Estimated by a model fitted to DFT

cubic CaF2, first-neighbour pair formed by the Ga_Ca substitutional defect and As on the Ca sublattice
functional: ML-HSE06
binding energy for all-neutral constituents: 2.82 eV

monoclinic ZrO2, nearest-neighbor pair of Mg in place of one Zr atom and Ba in place of one Zr atom
functional: surrogate HSE06
binding energy (Fermi level at mid-gap): -0.26 eV

zinc-blende SiC, N at an interstitial site next to an extra K atom between lattice sites
functional: ML-predicted HSE06
binding energy at E_F = the valence band's top: -0.12 eV

2H-MoS2 (P63/mmc), Ge on Mo's site next to interstitial S
functional: surrogate HSE06
pair binding energy for a Fermi level at the conduction band's bottom: 0.59 eV

h-BN (P63/mmc), complex of C at a B site and Sc replacing a B atom
functional: estimated HSE06
binding energy (positive if they attract) (C_B(-1) + Sc_B(-1) → C_B–Sc_B(-2)): 0.97 eV

HfZrO4 (Pc), Ge_Hf substitution paired with a Cr interstitial, an ordered alloy
functional: ML-estimated HSE06
energy gain upon Ge_Hf(-2) + Cr_i(0) → Ge_Hf–Cr_i(-2): 0.83 eV

α-quartz SiO2, Sc_Si-Fe_i complex
functional: ML-predicted HSE06
pair binding energy (Sc_Si(-1) + Fe_i(0) → Sc_Si–Fe_i(-1)): 0.5 eV

GaP (gallium(III) phosphide), vanadium at an interstitial site complexed with a native Ga interstitial
functional: ML-estimated HSE06
binding energy (Fermi energy at mid-gap, positive means attraction): 0.48 eV

wurtzite GaN, complex of Ge replacing a Ga atom and Zn replacing a Ga atom
functional: surrogate HSE06
binding energy (positive if they attract) (Fermi level at mid-gap): 0.52 eV

crystalline InGaZnO4, with Ga and Zn ordered in rows, Te at an O site paired with Zn in place of one Ga atom
functional: ML-HSE06
binding energy (positive if they attract) (Te_O(0) + Zn_Ga(-1) → Te_O–Zn_Ga(-1)): 0.27 eV

cubic Y2O3, nearest-neighbor pair of substitutional Sr on the Y sublattice and substitutional S on the O sublattice
functional: ML-predicted HSE06
fixed-charge binding energy (q = +3): 1.68 eV

α-Ge, N on the Ge sublattice immediately neighbouring one F atom in an interstitial position
functional: ML-estimated HSE06
binding energy (positive if they attract) (between neutral defects): 1.43 eV

alpha-Al2O3, C on the O site paired with a Cu_i interstitial
functional: surrogate HSE06
energy gain upon C_O(-1) + Cu_i(+1) → C_O–Cu_i(0): 1.69 eV

cubic GaAs, nearest-neighbour pair of an extra K atom between lattice sites and Ta at a site normally held by Ga
functional: estimated HSE06
complex binding energy, Ta_Ga(0) + K_i(+1) → Ta_Ga–K_i(+1): 0.24 eV

HfSiO4 (I41/amd), single Na atom replacing Si with a single Fe interstitial as its nearest neighbour
functional: ML-HSE06
binding energy (positive if they attract) (Na_Si(-3) + Fe_i(+1) → Na_Si–Fe_i(-2)): 2.05 eV

rhombohedral LaAlO3, Ta_La-Zn_Al complex
functional: estimated HSE06
pair binding energy at total charge -2: 0.15 eV

bixbyite In2O3, complex of a F_i interstitial and an O_i interstitial
functional: ML-HSE06
association energy for F_i(-1) + O_i(0) → F_i–O_i(-1): 0.24 eV

rock-salt MgO, vacancy of O next to interstitial Cr
functional: surrogate HSE06
neutral complex dissociation energy: 1.2 eV

β-Ga2O3 (C2/m), 1NN complex of the Fe-on-Ga substitution with Mo on the Ga sublattice
functional: ML-HSE06
energy lowering upon pairing, Fe_Ga(0) + Mo_Ga(+1) → Fe_Ga–Mo_Ga(+1): 0.01 eV

SiGe, ordered as zinc blende (the real alloy is random), 1NN complex of the In_Si substitutional defect with Ga on the Ge sublattice
functional: surrogate HSE06
binding energy (positive if they attract) (Fermi level at mid-gap): -0.5 eV

HfO2 (Pca21), carbon atom occupying an oxygen site next to manganese in place of one hafnium atom
functional: estimated HSE06
pair binding energy (C_O(+3) + Mn_Hf(-1) → C_O–Mn_Hf(+2)): 3.03 eV

hexagonal La2O3 (P-3m1), nearest-neighbor pair of Sn replacing a La atom and Se substituting for O
functional: ML-HSE06
complex binding energy for total charge +1: 1.08 eV

rutile GeO2, cobalt interstitial beside carbon at an oxygen site
functional: ML-estimated HSE06
binding energy (positive if they attract) (C_O(+1) + Co_i(+2) → C_O–Co_i(+3)): 0.87 eV

diamond, Sn on the C sublattice and interstitial Fe side by side
functional: ML-HSE06
binding energy (positive if they attract) (Sn_C(0) + Fe_i(-1) → Sn_C–Fe_i(-1)): 1.16 eV